README: all listed values are machine-learned estimates of what the stated method would give and should not be cited as calculations or measurements. Some random noise has been added.

Turning to a cluster of one Zn and three Ga substituted next to a vacancy in germanium, the ML-estimated HSE06 cluster binding energy (isolated neutral vacancy and dopants minus the neutral cluster) amounts to 2.6 eV.
The incremental binding energy (separate cluster and interstitial minus the combined complex, all neutral) obtained with ML-estimated HSE06 for an interstitial Mo atom trapped by a monovacancy with four Bi substituted in its first shell in silicon is 0.41 eV.
We consider an interstitial Pt atom added to a complex of one vacancy and four S on adjoining lattice sites in silicon, for which the ML-estimated HSE06 sequential binding energy (energy with which the preformed neutral cluster holds one further neutral interstitial) is 1.1 eV.
For a system consisting of Hf at a site normally held by Si directly beside substitutional Sn on the Si site in SiGe, ordered as zinc blende (the real alloy is random), the ML-estimated HSE06 defect binding energy (pair and separate parts all uncharged, positive means bound) is about 0.5 eV.
As for a pair of adjacent defects in germanium comprising Li on the Ge sublattice and the Zn_i defect, the pair binding energy (neutral charge states, negative if unbound) with ML-estimated HSE06 comes out at 2.3 eV.
What does ML-estimated HSE06 give for the binding energy of a single P atom replacing Si and the Co-on-Si substitution side by side in SiGe, ordered as zinc blende (the real alloy is random) (remark: all defects neutral)? 1.4 eV.
If you need the neutral-state binding energy for the Li interstitial adjacent to a single F atom replacing Ge in SiGe, ordered as zinc blende (the real alloy is random), ML-estimated HSE06 gives about 1.8 eV.
The ML-estimated HSE06 result for the neutral-pair binding energy (positive when the pair is more stable than its separate neutral parts) of the 1NN complex of the N-on-Si substitution with Ge on a host lattice site in Si (Fd-3m) is about 0.2 eV.
